Machine-learning estimates, not calculations

compound & functional & remark & result \\
\hline
cubic Sc3InN(110) on cubic Pd16S7(110) & ML-r2SCAN+rVV10 & - & work of separation (WoS) 3.9 J/m2 \\
Cu3Au(111) on AlN(11−20) (wurtzite structure) & ML-r2SCAN+rVV10 & this method failed its lab check & interfacial cleavage energy 1.6 J/m2 \\
Cu3Au(111) on Pd2Si(0001) (Fe2P structure) & ML-r2SCAN+rVV10 & this method has passed no lab check, and failed one on pairs that react & interfacial cleavage energy 2.7 J/m2 \\
monoclinic ZnAs2(100) on cubic AlP(100) & ML-r2SCAN+rVV10 & - & work of separation (WoS) 1 J/m2 \\
C2/c BiO2(100) on Pm-3m RbAu(110) & ML-r2SCAN+rVV10 & - & work of separation (WoS) 1.2 J/m2 \\
WC-type ZrTe(10-11) on cubic PtSn2(110) & ML-r2SCAN+rVV10 & - & work of separation (WoS) 1.9 J/m2 \\
rhombohedral Bi2Te3(0001) on rhombohedral KErS2(10-14) & ML-r2SCAN+rVV10 & - & work of separation (WoS) 0.3 J/m2 \\
monoclinic Ni3Sn4(100) on cubic YSe(100) & ML-r2SCAN+rVV10 & - & work of separation (WoS) 1.9 J/m2 \\
monoclinic NbTe2(20-1) on cubic LaCd(111) & ML-r2SCAN+rVV10 & - & work of separation (WoS) 1.6 J/m2 \\
Pm-3m ZrIr3(111) on Pm-3m ZrRh3(110) & ML-r2SCAN+rVV10 & - & work of separation (WoS) 4.4 J/m2 \\
Aem2 Ta3S2(010) on P63/mmc Cr2AlC(0001) & ML-r2SCAN+rVV10 & - & work of separation (WoS) 2.2 J/m2 \\
Fd-3m Ti2C(100) on Immm V3B4(001) & ML-r2SCAN+rVV10 & - & work of separation (WoS) 6.2 J/m2 \\
hexagonal ZnO(10-10) on orthorhombic K2PtS2(011) & ML-r2SCAN+rVV10 & - & work of separation (WoS) 0.7 J/m2 \\
Pm-3m TmMg(100) on Fm-3m K2S(111) & ML-r2SCAN+rVV10 & this method failed a lab check: work of separation & work of separation (WoS) 0.5 J/m2 \\
cubic CoCr2O4(100) on t-HfO2(001) & ML-r2SCAN+rVV10 & - & work of separation (WoS) 2.4 J/m2 \\
TiSi2(001) [Fddd] on cubic AlAs(111)A & ML-r2SCAN+rVV10 & this method failed a lab check: work of separation & work of separation (WoS) 1.5 J/m2 \\
cubic ZrRh3(111) on tetragonal SnO2(101) & ML-r2SCAN+rVV10 & this method failed a lab check: work of separation & work of separation (WoS) 2.9 J/m2 \\
fluorite-type PtIn2(110) on cubic V3Si(100) & ML-r2SCAN+rVV10 & - & work of separation (WoS) 2.7 J/m2 \\
body-centered cubic Nb(110) on monoclinic ZrSe3(001) & ML-r2SCAN+rVV10 & this method failed a lab check: work of separation & work of separation (WoS) 3.2 J/m2 \\
P63/mmc NbSe2(0001) on Pbam Pb3O4(110) & ML-r2SCAN+rVV10 & this method failed a lab check: work of separation & work of separation (WoS) 0.4 J/m2 \\
Ag(111) on B-ended MoB2(0001) (rhombohedral MoB2 structure) & ML-r2SCAN+rVV10 & this method has passed no lab check, and failed one on pairs that react & interfacial cleavage energy 2.2 J/m2 \\
Li3PO4(110) (lithiophosphate type) covered by Ir(111) & ML-r2SCAN+rVV10 & this method failed a lab check: a work of adhesion's change between two substrates & interfacial cleavage energy 0.7 J/m2 \\
cubic YbHg(111) on cubic SrS(100) & ML-r2SCAN+rVV10 & this method failed a lab check: work of separation & work of separation (WoS) 0.8 J/m2 \\
hexagonal Y5Ge3(10-10) on tetragonal TiSb2(101) & ML-r2SCAN+rVV10 & - & work of separation (WoS) 2.5 J/m2 \\
orthorhombic CdP2(100) on orthorhombic InPO4(011) & ML-r2SCAN+rVV10 & - & work of separation (WoS) 0.8 J/m2 \\
α-Co2Si(001) on tetragonal CdSnAs2(101) & ML-r2SCAN+rVV10 & this method failed a lab check: work of separation & work of separation (WoS) 1.9 J/m2 \\
NaCl-type TbAs(100) on CuAu-type NbIr(101) & ML-r2SCAN+rVV10 & - & work of separation (WoS) 2.5 J/m2 \\
bct In(110) on hexagonal Mg(0001) & ML-r2SCAN+rVV10 & - & work of separation (WoS) 1.1 J/m2 \\
orthorhombic Cu2SnTe3(010) on cubic CsPbBr3(100) & ML-r2SCAN+rVV10 & this method failed a lab check: work of separation & work of separation (WoS) 0.3 J/m2 \\
cuprite Cu2O(110) on rhombohedral LaAlO3(11-20) & ML-r2SCAN+rVV10 & - & work of separation (WoS) 1.4 J/m2 \\
I4/mmm CaO2(001) on Ibam Ba2ZnSb2(010) & ML-r2SCAN+rVV10 & - & work of separation (WoS) 1.5 J/m2 \\
cubic Ni3Ge(100) on β-Ta2N(11-2-1) & ML-r2SCAN+rVV10 & - & work of separation (WoS) 4.9 J/m2 \\